Predictions of a model fitted to DFT for materials that may not exist.

Fm-3m CaSe(100) on P63/mmc Ru(10-10) / ML-r2SCAN+rVV10 / minimum interfacial distance 2.55 Å
Fm-3m K2PtCl6(111) on Pmmn CuTe(001) / ML-r2SCAN+rVV10 / minimum interfacial distance 3.62 Å
Cu3NbS4(100) (P-43m)/CuAl2(211) (I4/mcm) / ML-r2SCAN+rVV10 / minimum interfacial distance 2.31 Å
ZrN(100) (Fm-3m)/NaYS2(10-14) (R-3m) / ML-r2SCAN+rVV10 / minimum interfacial distance 2.56 Å
RbF(100) (Fm-3m)/LaCuO2(01-12) (R-3m) / ML-r2SCAN+rVV10 / minimum interfacial distance 2.54 Å
Pnma CaZrO3(010) on P4/nmm BaHCl(001) / ML-r2SCAN+rVV10 / minimum interfacial distance 2.69 Å
BaAgP(10-10) (P6_3/mmc)/Sr2NI(0001) (R-3m) / ML-r2SCAN+rVV10 / minimum interfacial distance 2.92 Å
Cu2GeTe3(010) (Imm2)/TeO2(100) (P4_12_12) / ML-r2SCAN+rVV10 / minimum interfacial distance 1.97 Å
Ni3Si(100) (Pm-3m)/Cr(111) (Im-3m) / ML-r2SCAN+rVV10 / minimum interfacial distance 2.30 Å
Fm-3m NiSi2(110) on Fm-3m ScSe(100) / ML-r2SCAN+rVV10 / minimum interfacial distance 2.64 Å
GeTe(11-20) (R3m)/AlSb(110) (F-43m), lattice match 2 / ML-r2SCAN+rVV10 / minimum interfacial distance 2.60 Å
I4/mmm In(101) on Pmmn RuB2(001), fit 2 / ML-r2SCAN+rVV10 / minimum interfacial distance 2.58 Å
TaSb2(20-1) (C2/m)/CdO(100) (Fm-3m) / ML-r2SCAN+rVV10 / minimum interfacial distance 1.99 Å
La2Pd2O5(100) (P4_2/m)/KBr(100) (Fm-3m) / ML-r2SCAN+rVV10 / minimum interfacial distance 2.62 Å
Fm-3m Th(111) on P-6m2 TaN(10-11) / ML-r2SCAN+rVV10 / minimum interfacial distance 2.66 Å
R3c Ag3AsS3(11-20) on Pmmn Cu3Al(100) / ML-r2SCAN+rVV10 / minimum interfacial distance 2.26 Å
P63mc CdSe(0001)A on P63/mmc Na3P(0001) / ML-r2SCAN+rVV10 / minimum interfacial distance 2.52 Å
SrF2(111) (Fm-3m)/CdF2(111) (Fm-3m), lattice match 2 / ML-r2SCAN+rVV10 / minimum interfacial distance 2.31 Å
Ti(10-11) (P6_3/mmc)/Rh2P(111) (Fm-3m) / ML-r2SCAN+rVV10 / minimum interfacial distance 2.38 Å
SrZn2As2(10-11) (P-3m1)/ZrO2(110) (Fm-3m), lattice match 2 / ML-r2SCAN+rVV10 / minimum interfacial distance 2.04 Å
Cu3Al(001) (Pmmn)/SiC(110) (F-43m) / ML-r2SCAN+rVV10 / minimum interfacial distance 1.96 Å
TiAl(101) (P4/mmm)/Na3AgO2(001) (Ibam) / ML-r2SCAN+rVV10 / minimum interfacial distance 1.84 Å
P63/mmc Sc2O2S(0001) on I-42m NiSi3P4(100) / ML-r2SCAN+rVV10 / minimum interfacial distance 1.69 Å
SrN2O6(110) (Pa-3)/GeTe(11-20) (R3m) / ML-r2SCAN+rVV10 / minimum interfacial distance 2.53 Å
Fm-3m TiN(100) on Pm-3m YbPd(110) / ML-r2SCAN+rVV10 / minimum interfacial distance 2.30 Å
W(100) (Im-3m)/ZrCoBi(110) (F-43m) / ML-r2SCAN+rVV10 / minimum interfacial distance 2.49 Å
Cr5B3(001) (I4/mcm)/ZnSb2O6(100) (P4_2/mnm) / ML-r2SCAN+rVV10 / minimum interfacial distance 1.81 Å
MoN(11-20) (P6_3mc)/Ge2Sb2Te5(0001) (P-3m1) / ML-r2SCAN+rVV10 / minimum interfacial distance 2.70 Å
TiN(100) (Fm-3m)/Re(0001) (P6_3/mmc) / ML-r2SCAN+rVV10 / minimum interfacial distance 2.19 Å
Pm-3m LaCd(111) on R-3 CaPdF6(01-12) / ML-r2SCAN+rVV10 / minimum interfacial distance 2.13 Å
NiB(110) (Cmcm)/CdTe(110) (F-43m) / ML-r2SCAN+rVV10 / minimum interfacial distance 2.40 Å
Fd-3m La2Zr2O7(110) on F-43m GaSb(110) / ML-r2SCAN+rVV10 / minimum interfacial distance 1.90 Å